MoSi2(101) [I4/mmm]/ZnSe2(110) [Pa-3] interface; ML-r²SCAN+rVV10 with HSE06 band edges (remark: this method failed a lab check); electron injection barrier 0.9 eV
triclinic Fe3Cu2HgTe3O12F3 in #2; ML-r²SCAN+U and HSE06; static dielectric constant κ 13
Cd3Co/a-SiO2; ML-r²SCAN (remark: a learned potential made the glass; this method failed a lab check); effective metal work function 3.8 eV
monoclinic Hf2Mn3B2PbO12 in #7; ML-HSE06; optical permittivity ε_opt 4.1
orthorhombic YPtCu (100) surface in #44; ML-r²SCAN; work function 3.6 eV
tetragonal Mg2Sc2Nb6Ga6NiSn in #107; ML-r²SCAN; enthalpy of formation -0.4 eV atom⁻¹
amorphous Si14Sb11S65Te10; ML-r²SCAN+D3 (remark: a learned potential made the glass); formation energy -0.3 eV atom⁻¹
hexagonal CuNiAg9 in #194; ML-r²SCAN; bulk modulus B 114 GPa
tetragonal PbCe8Cu2O20 (100) surface in #88; ML-r²SCAN; ionization energy 5.9 eV
HfN(100) [Fm-3m] deposited on Mg4Nb2O9(0001) [P-3c1]; ML-r²SCAN+rVV10 (remark: this method failed a lab check); work per unit area to separate the interface into two free surfaces 1.5 J/m²
monoclinic Ba6Mg4Zr5Se20 in #5; ML-r²SCAN and r²SCAN+rVV10; optical permittivity ε_opt 7.5
Rb3CoO3 in P63/m, neutral O vacancy, O-rich; ML-r²SCAN+U; ΔEf 3.5 eV
Fm-3m Xe(111) on R-3m Sb2Te2Se(0001); ML-r²SCAN+rVV10 with HSE06 band edges; valence band offset ΔEv (positive if lower in the substrate) -3.4 eV
rhombohedral Pd3Cu5 (0001) surface in #166; ML-r²SCAN; N adsorption energy (r2SCAN) 1.1 eV
amorphous Si78Mg15B7 oxide; ML-r²SCAN with HSE06's shift (remark: a learned potential made the glass; this method failed a lab check); predicted Tauc gap energy ET 7.0 eV
monoclinic Ba2V3O9 (010) surface in #9; an ML model of the study of adsorption in HSE06 (starting from r²SCAN's structures); HSE06 adsorption energy of NH3 -1.0 eV
Ra6BeAl2V6Pd3O28 in P-1; ML-r²SCAN; modulus of elasticity in shear 27 GPa
tetragonal KNaHfF6 in #90; ML-r²SCAN (remark: without LO-TO splitting); highest Γ-point phonon frequency 576 1/cm
triclinic Bi2HgF12 in #2; ML-HSE06; optical permittivity ε_opt 2.5
CaTlZnPt2 in P-4m2; ML-r²SCAN; intrinsic resistivity at 300 K 20 μΩ·cm
amorphous Sb-Se-Ga-S (26 at.% Se, 7 at.% Ga and 7 at.% S, balance Sb); ML-r²SCAN+rVV10 (remark: a learned potential made the glass); ρ 5.5 g/cc
rhombohedral K2LiAlH6 in #166, Ba incorporated on the K sublattice; ML-HSE06 (remark: further charges may be stable); (+1/0) defect level above the top of the valence band 3.7 eV
KCuO2(010) [Cmcm] deposited on CdP2(110) [Pna2_1]; ML-r²SCAN+rVV10 (remark: this method failed a lab check); work per unit area to separate the interface into two free surfaces 0.5 J/m²
amorphous hafnium silicon zirconium aluminum oxide (Hf0.71Si0.16Zr0.08Al0.05O1.975); ML-r²SCAN+rVV10 (remark: a learned potential made the glass); formation energy -3.6 eV atom⁻¹